{"formula": "YZn12 contact to H-terminated diamond(001)", "xc": "ML-r2SCAN with HSE06 band edges", "remark": "this method failed a lab check", "n-type barrier height [eV]": 4.86}
{"formula": "orthorhombic GdCo3", "sg": "Pnma", "case": "(132) surface", "xc": "ML-DFT (r2SCAN)", "workfunction [eV]": 3.49}